Estimated by a model fitted to DFT

| Crystal | Functional | Remark | Work of separation [J/m²] |
|---|---|---|---|
| LaPd3(100) on top of tetragonal BaTiO3(110) | ML-predicted r²SCAN+rVV10 | this method failed a lab check: work of separation | 1.3 |
| NiSi2(111) on top of Er2O2Se(0001) | ML-predicted r²SCAN+rVV10 | this method failed a lab check: work of separation | 2.06 |
| Pd3S(001) on top of MgB2(10-11) | ML-predicted r²SCAN+rVV10 | - | 2.64 |
| film of CuPd(110) on YSi(111) (CrB type) | ML-predicted r²SCAN+rVV10 | this method has passed no lab check, and failed one on pairs that react | 3.03 |
| SrSi6N8(110) on top of HoNiSb(110) | ML-predicted r²SCAN+rVV10 | - | 2.29 |
| Mo3Ge(100) on top of Al(110) | ML-predicted r²SCAN+rVV10 | - | 3.92 |
| CuAl2(211) on top of Hf5Al3N(10-11) | ML-predicted r²SCAN+rVV10 | - | 3.16 |
| Pt(111) on top of ZrSi(010) | ML-predicted r²SCAN+rVV10 | - | 4.46 |
| ScRh3(111) on top of Na2S(111) | ML-predicted r²SCAN+rVV10 | this method failed a lab check: work of separation | 0.7 |
| Hf2Si(001) on top of CsPbF3(100) | ML-predicted r²SCAN+rVV10 | this method failed a lab check: work of separation | 2.33 |
| Zr5Al3C(0001) on top of SnSb2Te4(0001) | ML-predicted r²SCAN+rVV10 | this method failed a lab check: work of separation | 2.1 |
| P63/mcm Zr5Ge3(0001) on R-3m NaYS2(0001) | ML-predicted r²SCAN+rVV10 | this method failed a lab check: work of separation | 1.26 |